Estimated by a model fitted to DFT

- AlN, Zn–I defect pair (Zn$_{\mathrm{Al}}$–I$_{\mathrm{N}}$): ML-HSE06 (remark: shallow levels aren't counted) trap level E$_t$ − E$_v$ (2+/+) 0.08 eV
- hexagonal BN, Li–Si defect pair (Li$_{\mathrm{i}}$–Si$_{\mathrm{B}}$): ML-HSE06 (remark: shallow levels aren't counted) trap level E$_t$ − E$_v$ (+/0) 2.53 eV
- sinoite (Si$_2$N$_2$O), Mn–vacancy defect pair (Mn$_{\mathrm{i}}$–Va$_{\mathrm{Si}}$): estimated HSE06 (remark: shallow levels aren't counted) trap level E$_t$ − E$_v$ (−/2−) 3.44 eV
- sapphire (Al$_2$O$_3$), Na–Cl defect pair (Na$_{\mathrm{Al}}$–Cl$_{\mathrm{O}}$): ML-estimated HSE06 (remark: shallow levels aren't counted) trap level E$_t$ − E$_v$ (0/−) 1.35 eV
- GaN, Be–vacancy defect pair (Be$_{\mathrm{i}}$–Va$_{\mathrm{Ga}}$): estimated HSE06 (remark: shallow levels aren't counted) trap level E$_t$ − E$_v$ (+/0) 0.61 eV
- InGaZnO$_4$ (P2/m, monoclinic), Ti–Nb defect pair (Ti$_{\mathrm{Zn}}$–Nb$_{\mathrm{Ga}}$), ordered alloy: ML-estimated HSE06 (remark: shallow levels aren't counted) trap level E$_t$ − E$_v$ (4+/2+) 2.86 eV
- GaP, Fe–Be defect pair (Fe$_{\mathrm{i}}$–Be$_{\mathrm{Ga}}$): estimated HSE06 (remark: shallow levels aren't counted) trap level E$_t$ − E$_v$ (0/−) 1.67 eV
- rutile (TiO$_2$), Te–N defect pair (Te$_{\mathrm{O}}$–N$_{\mathrm{O}}$): surrogate HSE06 (remark: shallow levels aren't counted) trap level E$_t$ − E$_v$ (7+/5+) 1.26 eV
- diamond cubic Si (Fd-3m), La on Si's site next to interstitial vanadium (V, which isn't a vacancy): estimated HSE06 (remark: shallow levels aren't counted) trap level E$_t$ − E$_v$ (+/0) 0.79 eV
- β-Si$_3$N$_4$, O–Al defect pair (O$_{\mathrm{N}}$–Al$_{\mathrm{Si}}$): ML-estimated HSE06 (remark: shallow levels aren't counted) trap level E$_t$ − E$_v$ (0/2−) 4.79 eV
- monoclinic HfO$_2$, Sn–Fe defect pair (Sn$_{\mathrm{Hf}}$–Fe$_{\mathrm{Hf}}$): surrogate HSE06 (remark: shallow levels aren't counted) trap level E$_t$ − E$_v$ (+/0) 0.75 eV
- Cu2O (Pn-3m), interstitial Li next to interstitial O: estimated HSE06 (remark: shallow levels aren't counted) trap level E$_t$ − E$_v$ (+/0) 0.74 eV